Machine-learning estimates, not calculations

3C-SiC [F-43m], O on C's site next to Pd on C's site by ML-HSE06 → binding energy (positive if they attract) (O_C(+2) + Pd_C(+1) → O_C–Pd_C(+3)) -0.43 eV
monoclinic HfO2 [P21/c], Ag on Hf's site next to interstitial N by ML-estimated HSE06 → binding energy (positive if they attract) (Ag_Hf(-3) + N_i(-3) → Ag_Hf–N_i(-6)) -1.1 eV
corundum (Al2O3), (Li_Al + Li_Al) complex by estimated HSE06 → binding energy (positive if they attract) (Fermi level at mid-gap) -1.89 eV
baddeleyite (ZrO2), (Na_Zr + In_Zr) complex by estimated HSE06 → binding energy (positive if they attract) (Fermi level at mid-gap) -0.44 eV
monoclinic HfZrO4 [Pc], (Mn_Zr + Mn_Hf) complex, ordered alloy by ML-HSE06 → binding energy (positive if they attract) (Mn_Hf(-1) + Mn_Zr(-2) → Mn_Hf–Mn_Zr(-3)) 0.08 eV
monoclinic Ga2O3, (Y_Ga + Cl_O) complex by ML-estimated HSE06 → binding energy (positive if they attract) (between neutral defects) -0.15 eV
diamond cubic Si [Fd-3m], interstitial Cu next to interstitial O by estimated HSE06 → binding energy (positive if they attract) (Cu_i(0) + O_i(0) → Cu_i–O_i(0)) 0.24 eV
rhombohedral LaAlO3 [R-3c], Na on La's site next to Nb on Al's site by ML-predicted HSE06 → binding energy (positive if they attract) (Na_La(-2) + Nb_Al(0) → Na_La–Nb_Al(-2)) 0.18 eV
wurtzite GaN, (Na_i + Li_i) complex by ML-estimated HSE06 → binding energy (positive if they attract) (Li_i(+1) + Na_i(+1) → Li_i–Na_i(+2)) -0.29 eV
cubic Y2O3, (Ta_Y + Hf_Y) complex by estimated HSE06 → binding energy (positive if they attract) (Hf_Y(0) + Ta_Y(0) → Hf_Y–Ta_Y(0)) 0.35 eV
2H-MoS2 [P63/mmc], Ca on Mo's site next to Mg on Mo's site by ML-HSE06 → binding energy (positive if they attract) (between neutral defects) 1.64 eV
hexagonal BN, (Ta_B + Al_B) complex by estimated HSE06 → binding energy (positive if they attract) (Al_B(0) + Ta_B(+2) → Al_B–Ta_B(+2)) 0.37 eV